single-layer zirconium disulfide in contact with antimony(01-12) / ML-r2SCAN+rVV10 with HSE06 band edges (remark: this method failed a lab check) / n-type Schottky barrier height: 0.27 eV